Estimates, from a fitted model

Columns: ML-estimated bandgap [eV]; ML-estimated T_m [kelvins]; ML-estimated Debye temperature [kelvin]; ML-estimated formation enthalpy [eV/atom]; ML-estimated volume per atom V₀ [Å³]
Tl0.02TePb0.98 | 0.32, 1200, 170, -0.36, 33.3
K2TeW3O13 | 3.3, 1200, 300, -2.04, 14.72
ZnSbO2I | 3.1, 1000, 200, -1.30, 21.2
Ca2CeS2I3 | 2.6, 1400, 180, -2.09, 33.1
SiTeNi | 0.62, 1200, 310, -0.31, 18.18
Cu1.8Zn0.2O | 2.1, 1400, 220, -0.65, 12.91
KCa2TaGe3O11 | 4.6, 1600, 390, -2.60, 14.19
La6Ti6Ni3P3O28 | 2.7, 1800, 480, -3.15, 12.00
Lu2SiTeO4 | 2.7, 1900, 320, -3.14, 14.73
CsNd2CuSe4 | 1.6, 1500, 210, -1.72, 28.5
Cs3Sb2Br5.49I3.51 | 2.2, 900, 120, -1.17, 41.0
SrLaLiTe3 | 2.2, 1500, 190, -1.68, 32.4
RbBiS1.84O0.16 | 1.3, 980, 170, -0.83, 29.4
Zr2Nb3Ag9Se16 | 1.2, 1100, 170, -0.64, 24.0
Pd0.96Mn0.04I2O6 | 1.4, 690, 210, -0.41, 14.86
CsTb9(Cd2S9)2 | 2.4, 1700, 240, -1.93, 25.5